compound & space group & system & functional & remark & result \\
\hline
Ba2ScYS5 & Cmc21 & - & ML-r2SCAN+SOC & - & spin splitting of the conduction band 0.0 meV \\
Hf2NbC3 & P-3m1 & - & ML-DFT (r2SCAN) & - & net spin moment 0.000 μ_B/atom \\
C$_{3}$H$_{3}$CuN$_{2}$ & P2$_{1}$/c, monoclinic & - & ML-DFT (r2SCAN) & - & F$_{vib}$(1000 K) -39 meV per atom \\
Ba$_{2}$Cd$_{3}$O$_{20}$Ta$_{6}$ & I4mm, tetragonal & - & ML-DFT (r2SCAN) & - & F$_{vib}$(1000 K) -258 meV per atom \\
Cmcm Sr$_{3}$Sn$_{2}$O$_{7}$(001)/Fm$\bar{3}$m Rb$_{2}$Te(111) heterostructure, lattice match 2 & - & - & ML-r2SCAN+rVV10 with HSE06 band edges & - & CBO (Sr$_{3}$Sn$_{2}$O$_{7}$ − Rb$_{2}$Te) -0.03 eV \\
ordered AlSb$_{0.75}$As$_{0.25}$ & P$\bar{4}$3m, cubic & T = 300 K & ML-r2SCAN+rVV10 & - & frequency at 50% cumulative lattice thermal conductivity 52.2 cm⁻¹ \\
MgO$_{6}$Sn$_{2}$Sr & R$\bar{3}$, rhombohedral & - & ML-r2SCAN+SOC & - & r2SCAN band gap with spin-orbit coupling 3.68 eV \\
NaCuNiF6 & P-31c & - & ML-r2SCAN+U & - & separation of the two highest valence bands in the VBM spin channel 0.000 eV \\
Nb2Co2InSb & I-42d & - & ML-DFT (r2SCAN) & - & strongest infrared line wavenumber 256 cm⁻¹ \\
B$_{2}$GaLaO$_{6}$ & P3$_{2}$21, trigonal & - & ML-DFT (r2SCAN) & - & compressional wave velocity 6.95 km s⁻¹ \\
La$_{2}$PtSi$_{4}$Zn$_{3}$ & P$\bar{6}$, hexagonal & - & ML-DFT (r2SCAN) & - & imaginary part of the interband dielectric function at 0.75 eV 42.0 \\
Fe$_{15}$Ge$_{3}$HfNb$_{12}$Zn$_{12}$ & P$\bar{6}$, hexagonal & - & ML-DFT (r2SCAN) & - & quasi-static Q$_{LSPR}$ (−ε$_{1}$/ε$_{2}$) at 633 nm 0.00 \\
Na$_{3}$NbO$_{3}$S & R3c, rhombohedral & - & ML-DFT (r2SCAN) & - & maximum energy harvesting figure of merit 0.44 GPa \\
FrFe(CrO4)2 & #148 & - & ML-r2SCAN+U & - & separation of the two highest valence bands in the VBM spin channel 0.004 eV \\
GaNbNi$_{4}$ & F$\bar{4}$3m, cubic & - & ML-DFT (r2SCAN) & - & dielectric loss factor ε″ at 633 nm wavelength 27.5 \\
AuCo$_{6}$Hf$_{9}$Rh$_{5}$Zn$_{8}$ & C2/m, monoclinic & - & ML-DFT (r2SCAN) & - & atomisation energy per atom 4.92 eV per atom \\
La2Ni5Pd4Au & C2/c & - & ML-DFT (r2SCAN) & - & real part of the relative permittivity at 633 nm -4.4 \\
InZn$_{4}$ & Cmcm, orthorhombic & - & ML-DFT (r2SCAN) & - & volume 17.4 Å³/atom \\
chalcopyrite MgSb$_{2}$Si & - & - & ML-r2SCAN+rVV10 & - & in-plane (ab) electron effective mass 0.35 m₀ \\
Cu$_{3}$Au(111) coating on HfN(001) & - & - & ML-r2SCAN+rVV10 & this method failed a lab check & wetting angle θ 49 deg \\
dicobalt trioxide & Cmc2$_{1}$, orthorhombic & Be replacing Co & ML-r2SCAN with HSE06 band edges & further charges may be stable & E$_{CBM}$ - E(0/-) 1.42 eV \\
Cu(111) coating on S-ended Ti$_{2}$SC(0001) & - & - & ML-r2SCAN+rVV10 & - & separation between the metal and substrate slabs 2.12 Å \\
thallium dihydrogen arsenate & Pna2$_{1}$, orthorhombic & - & ML-r2SCAN+SOC & - & r2SCAN band gap with spin-orbit coupling 4.18 eV \\
B$_{12}$CrGa$_{3}$Mg$_{13}$O$_{40}$Y$_{2}$ & P1, triclinic & - & ML-DFT (r2SCAN) & - & electron-polaron binding energy E$_{b}$ 307 meV \\